Estimates for ideal, clean interfaces

compound  theory  remark  work of separation [J/m²]
D03 Fe3Al(100)/monoclinic Ni3Sn4(001) stack  ML-estimated r2SCAN+rVV10  -  3.7
cubic Rb2O(111)/rhombohedral Bi2Se3(0001) stack  ML-estimated r2SCAN+rVV10  -  0.4
tetragonal ZnGeAs2(100)/cubic NaCl(100) stack  ML-estimated r2SCAN+rVV10  -  0.2
Fe(110) on O-ended PtCoO2(01−11) (delafossite structure)  ML-estimated r2SCAN+rVV10  this method has passed no lab check, and failed one on pairs that react  3.2
cubic Ir3Ge7(100)/cubic ZnS(100) stack  ML-estimated r2SCAN+rVV10  this method failed a lab check: work of separation  1.1
Fm-3m K2S(110) on Pnma GdAlO3(001)  ML-estimated r2SCAN+rVV10  -  0.8
cubic GaP(111)B/cubic Na2S(111) stack  ML-estimated r2SCAN+rVV10  -  0.9
K-ended cubic perovskite-type KMgF3(001) covered by Ti(0001)  ML-estimated r2SCAN+rVV10  this method failed a lab check: a work of adhesion's change between two substrates  0.5
tetragonal CuAlS2(110)/orthorhombic LiB3O5(100) stack  ML-estimated r2SCAN+rVV10  -  1
P4/nmm PbClF(001) on P42/nmc ZrO2(001)  ML-estimated r2SCAN+rVV10  -  0.3
fcc Pt(100)/tetragonal KAlF4(001) stack  ML-estimated r2SCAN+rVV10  this method failed a lab check: work of separation  0.2
C15 NdPt2(110)/C15 YPt2(110) stack  ML-estimated r2SCAN+rVV10  -  3.9